Estimates from a network trained on simulations (not calculations)

[ML-DFT (PBEsol)] Th3Ag2As3Ru4O7 (space group P6/mmm): shear modulus = 56 GPa
[ML-DFT (r2SCAN)] Ba3La on amorphous HfO2 (remark: a learned potential made the glass; this method failed a lab check): effective work function = 3.3 eV
[ML-HSE06 on a learned potential's paths] monoclinic MgCuAgSiTe₄ (space group Pc), silver hopping between interstitial positions, ion charge: 1, path: the easiest: migration barrier = 0.2 eV
[ML-DFT (r2SCAN)] amorphous SiO2/HfO2 with an oxide layer of 50% Ba and 50% Gd (remark: a learned potential made the glass; this method failed a lab check; the HfO2 is largely crystalline): threshold shift = -0.97 V
[ML-r2SCAN with HSE06's shift] a-Zn₃₁.₂Mg₉.₅Hf₄.₃Y₂.₄O₅₂.₇ (remark: a learned potential made the glass; this method failed a lab check): estimated Tauc gap = 3.0 eV
[ML-r2SCAN+rVV10] P-6m2 WN(10-12)/Fm-3m PbS(100) junction (remark: this method failed a lab check): work of separation = 2.4 J/m²
[ML-DFT (r2SCAN)] hexagonal Ga₂Ag₃RhSc₃ (space group P-62m): bulk modulus = 103 GPa
[ML-DFT (r2SCAN)] hexagonal Zr (space group P6₃/mmc), dilute limit of Pd doping: heat of solution from its element = -0.5 eV